Machine-learning estimates, not calculations

Crystal, System, Functional, Remark, Energy of the +2/+1 transition above the valence band top [eV]
monoclinic HfO2, complex of the Li_i defect and B substituting for Hf at nearest-neighbour separation, ML-estimated HSE06, shallow levels aren't counted, 0.39